Estimates for ideal, clean interfaces

Pnma CoB(210) on Pm-3m KMgF3(100) by surrogate r2SCAN+rVV10 (remark: this method failed a lab check: work of separation) → separation work 0.67 J/m2
film of Fm-3m K2Te(110) on Fm-3m CaS(100) by surrogate r2SCAN+rVV10 → separation work 0.39 J/m2
Fddd Ag2SeO4(111) on R-3m MgCN2(01-12) by surrogate r2SCAN+rVV10 → separation work 0.66 J/m2
film of R-3m Sb(0001) on Fm-3m Pt(110) by surrogate r2SCAN+rVV10 → separation work 2.61 J/m2
Fm-3m CoSi2(111) on Fm-3m K2SiF6(111) by surrogate r2SCAN+rVV10 (remark: this method failed a lab check: work of separation) → separation work 0.35 J/m2
R-3c LaAlO3(01-12) on Pnma GdScO3(100) by surrogate r2SCAN+rVV10 → separation work 1.58 J/m2
film of AgMg(110) on rhombohedral trifluoride-structured AlF3(01−12) by surrogate r2SCAN+rVV10 (remark: this method failed a lab check: a work of adhesion's change between two substrates) → ideal work of separation (W_sep) 0.61 J/m2
film of R-3m Ba3V2O8(0001) on P2/c ScTaO4(110) by surrogate r2SCAN+rVV10 → separation work 0.97 J/m2
film of Fm-3m Ir2P(100) on Fd-3m Si(111) by surrogate r2SCAN+rVV10 (remark: this method failed a lab check: work of separation) → separation work 4.63 J/m2
film of P2_1/c Co2Al9(001) on C2/m CoGe(110) by surrogate r2SCAN+rVV10 → separation work 3.58 J/m2
film of Pnma MoGe2(001) on I4/mmm HfH2(101) by surrogate r2SCAN+rVV10 → separation work 2.58 J/m2
I4/mmm TiGa3(001) on C2/m NbTe2(20-1) by surrogate r2SCAN+rVV10 → separation work 1.3 J/m2